* Ca3Mg2H5Cl5 [P42/m, No. 84]: ML-r2SCAN meta-GGA electronic permittivity 3.3
* SH4Cl·SH3 [Pca21, No. 29]: ML-r2SCAN+rVV10 hole mass 5 m_e
* Sr3Ga2N4 [Pnna, No. 52]: ML-r2SCAN meta-GGA static dielectric constant 20
* monoclinic PrNbO4 (110)/hexagonal BeO (0001)A heterointerface: ML-r2SCAN+rVV10 with HSE06 band edges (remark: 4f levels left out) valence offset (film less substrate) 0.6 eV
* glassy SiZrOx (Si:Zr = 66:34): ML-r2SCAN+rVV10 (remark: a learned potential made the glass) Young's modulus 73 GPa
* bilayer YTlI: ML-r2SCAN+rVV10 (remark: this method failed a lab check) work of separation 0.26 J/m²
* YSbO3 [R-3, No. 148]: ML-HSE06+D3 estimated band gap 4.1 eV
* amorphous B48Al42Lu10 oxide: ML-r2SCAN with HSE06's shift (remark: a learned potential made the glass; this method failed a lab check) estimated Tauc gap 6.6 eV
* amorphous Ge35Sb14Se51: ML-r2SCAN+D3 (remark: a learned potential made the glass) formation energy -0.1 eV/atom
* Y9Al3Co2Ge3Te5 (211) surface [I-42m, No. 121]: ML-r2SCAN+rVV10 work function 3.5 eV
* cubic TaIr3 (110)/orthorhombic CrB (111): ML-r2SCAN+rVV10 (remark: this method failed a lab check) work of separation 5.1 J/m²
* W2P4TeSe3 [Pm, No. 6], Mg in an interstitial position: ML-HSE06 hybrid DFT (remark: further charges may be stable) transition level above valence band (+1/0) 1.1 eV
* glassy Si0.73B0.22Ca0.05Ox: ML-r2SCAN with HSE06's shift (remark: a learned potential made the glass; this method failed a lab check) estimated Tauc gap 7.7 eV
* Ti2NbTe [P4/mmm, No. 123]: ML-DFT (PBEsol) phonon-limited resistivity at 300 K 33 μΩ cm
* glassy Ge0.55Te0.27Si0.07Se0.06In0.05: ML-r2SCAN+D3 (remark: a learned potential made the glass) formation energy 0.0 eV/atom
* BL Bi3Te4: ML-r2SCAN+rVV10 (remark: this method failed a lab check) work of separation 0.33 J/m²
* MgTa3S6 [Fmm2, No. 42], pair of Ta_Mg and Mg_Ta antisite defects, charge: 0: ML-r2SCAN meta-GGA energy to exchange two nearby atoms 1.9 eV
* CdS2 [I4/mcm, No. 140]: ML-HSE06 hybrid DFT estimated band gap 1.4 eV
* Ca3Al2As4 [Pnnm, No. 58], neutral As vacancy, in the arsenic-rich limit: ML-r2SCAN+rVV10 formation energy 3.5 eV
* Cu3VSe4 (100) surface [P-43m, No. 215]: ML-r2SCAN meta-GGA ionization energy 4.4 eV
* Y4AgZn3 [P4/mmm, No. 123], neutral Y vacancy, in the yttrium-rich limit: ML-r2SCAN meta-GGA formation energy 2.2 eV
* Ni3Ge/Ge (111) stack: ML-r2SCAN meta-GGA interface energy 0.8 J/m²
* Sc15ZnSi6N4 [P63, No. 173]: ML-DFT (PBEsol) shear modulus 67 GPa
* NiAs/GaAs (001) stack: ML-r2SCAN with HSE06 band edges (remark: this method failed a lab check) electron barrier 0.8 eV
* cubic InAs (110)/cubic HfO2 (110): ML-r2SCAN+rVV10 (remark: this method failed a lab check) work of separation 0.7 J/m²
* Ac2VNiO6 [R-3]: ML-r2SCAN+U estimated band gap 1.0 eV
* Au2O(SeO3)2 [Pba2, No. 32], substitutional N on the O site: ML-r2SCAN+rVV10 with HSE06 band edges (remark: further charges may be stable) transition level above valence band (0/-1) 2.1 eV
* Sm4U2Se5S5 [Pnma, No. 62]: ML-r2SCAN meta-GGA hole mass 4 m_e
* glassy silicon yttrium boron oxynitride (Si0.82Y0.12B0.06O0.393N1.011): ML-r2SCAN+rVV10 (remark: a learned potential made the glass) density 3.2 g/cm³
* La2O2S [P-3m1], interstitial La: ML-HSE06 hybrid DFT (remark: further charges may be stable) transition level above valence band (+1/0) 3.6 eV
* Lu0.6B0.4O1.5/4H-SiC insulator-semiconductor interface: ML-r2SCAN with hybrid band edges (remark: a learned potential made the glass; this method failed a lab check) electron barrier 1.1 eV
* I41md TaAs(001) on Fm-3m BaTe(100): ML-r2SCAN+rVV10 (remark: this method failed a lab check) work of separation 1.4 J/m²